tetragonal AlGaAs₂(100) [zincblende (110)] on orthorhombic LiC(112) by ML-r2SCAN+rVV10 (remark: this method failed a lab check) → work of interfacial separation 0.97 J m-2
orthorhombic ScGe₂(010) on cubic GeTe(100) by ML-r2SCAN+rVV10 (remark: this method failed a lab check) → work of interfacial separation 1.35 J m-2
monoclinic Nb₂Se₃(101̄) on trigonal La₂O₃(011̄1), coincidence cell 2 by ML-r2SCAN+rVV10 (remark: this method failed a lab check) → work of interfacial separation 0.69 J m-2
hexagonal WC(101̄0) on cubic BaMoO₃(100) by ML-r2SCAN+rVV10 (remark: this method failed a lab check) → work of interfacial separation 2.73 J m-2
orthorhombic ZrSi₂(010) on cubic SrTe(100) by ML-r2SCAN+rVV10 (remark: this method failed a lab check) → work of interfacial separation 0.93 J m-2
Pa-3 PdAs2(100) on Pa-3 PtAs2(100) by ML-r2SCAN+rVV10 (remark: this method failed a lab check) → work of interfacial separation 1.79 J m-2
orthorhombic W₂C(101) on hexagonal Ti₂GaC(0001) by ML-r2SCAN+rVV10 (remark: this method failed a lab check) → work of interfacial separation 5.09 J m-2
rhombohedral CdCl₂(0001) on W(110) (Im3̄m), coincidence cell 2 by ML-r2SCAN+rVV10 (remark: this method failed a lab check) → work of interfacial separation 0.64 J m-2
P63/mmc SrAgP(10-10) on P-3m1 SrMg2As2(0001) by ML-r2SCAN+rVV10 (remark: this method failed a lab check) → work of interfacial separation 0.81 J m-2
cubic TiN(100) on cubic Na₂S(111) by ML-r2SCAN+rVV10 (remark: this method failed a lab check) → work of interfacial separation 0.40 J m-2
P-6m2 WN(0001) on R-3c LaAlO3(10-14) by ML-r2SCAN+rVV10 (remark: this method failed a lab check) → work of interfacial separation 2.53 J m-2
cubic PbTe(100) on monoclinic HfS₃(001) by ML-r2SCAN+rVV10 (remark: this method failed a lab check) → work of interfacial separation 0.30 J m-2
hexagonal LaSeF(101̄0) on tetragonal TmOI(001) by ML-r2SCAN+rVV10 (remark: this method failed a lab check) → work of interfacial separation 0.18 J m-2
P63/mmc La(0001) on F-43m BP(110) by ML-r2SCAN+rVV10 (remark: this method failed a lab check) → work of interfacial separation 2.68 J m-2
rhombohedral CuRhO₂(101̄4) on rhombohedral GaF₃(0001) by ML-r2SCAN+rVV10 (remark: this method failed a lab check) → work of interfacial separation 1.62 J m-2
rhombohedral InSe(0001) on tetragonal XeIF₇(112) by ML-r2SCAN+rVV10 (remark: this method failed a lab check) → work of interfacial separation 0.12 J m-2
Fd-3m Y2Ti2O7(100) on F-43m BAs(110) by ML-r2SCAN+rVV10 (remark: this method failed a lab check) → work of interfacial separation 1.24 J m-2
tetragonal Sr₂ZnN₂(001) on orthorhombic PdSe₂(001) by ML-r2SCAN+rVV10 (remark: this method failed a lab check) → work of interfacial separation 0.80 J m-2
orthorhombic Ca₂SiO₄(110) on cubic SrZrO₃(100) by ML-r2SCAN+rVV10 (remark: this method failed a lab check) → work of interfacial separation 1.57 J m-2
P31c Si3N4(10-10) on R-3m Ti5Al2C3(0001) by ML-r2SCAN+rVV10 (remark: this method failed a lab check) → work of interfacial separation 4.42 J m-2
cubic Na₂Se(111) on monoclinic Lu₂WO₆(101) by ML-r2SCAN+rVV10 (remark: this method failed a lab check) → work of interfacial separation 0.68 J m-2
trigonal AlAsO₄(011̄2) on trigonal SiO₂(011̄1) by ML-r2SCAN+rVV10 (remark: this method failed a lab check) → work of interfacial separation 2.66 J m-2
tetragonal SnO₂(100) on cubic ZnSe(110) by ML-r2SCAN+rVV10 (remark: this method failed a lab check) → work of interfacial separation 0.54 J m-2
tetragonal PdSe(001) on rhombohedral Al₂O₃(0001) by ML-r2SCAN+rVV10 (remark: this method failed a lab check) → work of interfacial separation 0.94 J m-2
hexagonal Tc(0001) on cubic BaNbO₃(111) by ML-r2SCAN+rVV10 (remark: this method failed a lab check) → work of interfacial separation 3.44 J m-2
R-3c Cr2O3(01-12) on F-43m LiZnN(110) by ML-r2SCAN+rVV10 (remark: this method failed a lab check) → work of interfacial separation 2.02 J m-2
monoclinic TaAs₂(100) on hexagonal LaGa₂(0001), coincidence cell 4 by ML-r2SCAN+rVV10 (remark: this method failed a lab check) → work of interfacial separation 2.71 J m-2
orthorhombic Ru₂Si(010) on cubic ZnS(110) by ML-r2SCAN+rVV10 (remark: this method failed a lab check) → work of interfacial separation 1.63 J m-2
tetragonal BiOBr(001) on cubic HgF₂(100) by ML-r2SCAN+rVV10 (remark: this method failed a lab check) → work of interfacial separation 0.45 J m-2
orthorhombic RuAs₂(010) on orthorhombic ZrO₂(100) by ML-r2SCAN+rVV10 (remark: this method failed a lab check) → work of interfacial separation 0.80 J m-2
cubic PtIn₂(110) on tetragonal InGaSb₂(112) [zincblende (110)] by ML-r2SCAN+rVV10 (remark: this method failed a lab check) → work of interfacial separation 1.29 J m-2
monoclinic Y₂SiO₅(111̄) on rhombohedral Al₆Ge₅(112̄0) by ML-r2SCAN+rVV10 (remark: this method failed a lab check) → work of interfacial separation 1.39 J m-2